Machine-learned estimates follow: all values approximate what the named method would give, and none is a calculation or measurement. Some random noise has been added.

The total binding energy that ML-predicted HSE06 assigns to a monovacancy with two As and two Ge substituted in its first shell in diamond cubic Si (Fd-3m, cubic) (remark: all defects neutral) is about 4.5 eV.
Here the Eb for neutral pair from neutral constituents (energy released on pairing) for the complex formed by a Re-for-Ge substitution and a Bi-for-Si substitution in zinc-blende Si0.5Ge0.5 (alloy in an ordered configuration) is given by ML-predicted HSE06 as about 1.06 eV.
Next is Ca on Ge's site next to Pd on Ge's site in zinc-blende SiGe (F-43m, an ordered alloy), where ML-predicted HSE06 puts the binding energy of the complex for neutral pair from neutral constituents (energy cost of separating the pair) at 1.1 eV.
Next is the Al(Ge)-Mo(Ge) associate in Ge, where ML-predicted HSE06 puts the pairing energy (isolated defects minus complex) for neutral pair from neutral constituents at 0.2 eV.
In ML-predicted HSE06, the binding energy (isolated defects minus complex) for neutral defects associated with a nearest-neighbor P_Si–O_i pair in zinc-blende Si0.5Ge0.5 (F-43m, no. 216, modeled as an ordered alloy) is 0.68 eV.
With the ML-predicted HSE06 functional, the pair binding energy (neutral pair from neutral constituents, positive if bound) for the B(Ge)–Ni(i) complex in diamond-cubic Ge works out to 0.9 eV.
For a dopant-vacancy complex of composition Mg3V in diamond cubic Si (Fd3̄m, #227) with an extra F atom between lattice sites attached, the trap binding energy (last interstitial only, all species neutral, positive if trapped) at the ML-predicted HSE06 level of theory is 3.8 eV.
The ML-predicted HSE06 functional places the association energy for neutral pair from neutral constituents (energy cost of separating the pair) for the Zr$_{i}$–H$_{i}$ pair in zinc-blende SiGe (ordered alloy) at 1.8 eV.
Density functional theory with ML-predicted HSE06 puts the interstitial-to-cluster binding energy for the defect in diamond cubic elemental silicon made by adding an extra N atom between lattice sites to a cluster of three Al substituted next to a vacancy (remark: all defects neutral) at about 5.2 eV.
The ML-predicted HSE06 value of the complex binding energy (neutral defects, energy cost of separating the pair) for the complex formed by a substitutional Cr atom and interstitial F in silicon is 1.11 eV.
With the ML-predicted HSE06 functional, the attachment energy (one extra neutral interstitial joining a neutral cluster, positive if bound) for the complex formed when an extra Mn atom between lattice sites joins the vacancy-dopant cluster S2V in Ge works out to 3.4 eV.
Estimated association energy for neutral defects (> 0 is attractive) for a pair made of a germanium substitutional and a beryllium substitutional in diamond cubic silicon (ML-predicted HSE06): 0.4 eV.
Within the ML-predicted HSE06 approximation, the E_bind for neutral pair from neutral constituents (positive if bound) for Co on Ge's site next to interstitial F in diamond-cubic Ge (Fd-3m) takes the value about 1.4 eV.
The ML-predicted HSE06 complex binding energy (energy released on pairing) for neutral defects for a substitutional Hf dopant next to a substitutional Te dopant in germanium is 1.3 eV.
What does ML-predicted HSE06 give for the interstitial binding energy (relative to the existing neutral cluster and a distant neutral interstitial, positive if bound) of the complex formed when the Co_i defect joins a cluster of one As substituted next to a vacancy in diamond-cubic Ge (Fd$\bar{3}$m)? 3.60 eV.
Result for P$_{\mathrm{Si}}$-Mn$_{\mathrm{i}}$ in elemental silicon-I, ML-predicted HSE06 level, binding energy (positive if they attract) (between neutral defects): 0.4 eV.
The entry for a complex of substitutional bismuth on the germanium site and sodium at an interstitial site in zinc-blende SiGe (F-43m, ordered arrangement of the alloy atoms) records the ML-predicted HSE06 E_bind (positive means attraction) for neutral defects as 0.02 eV.
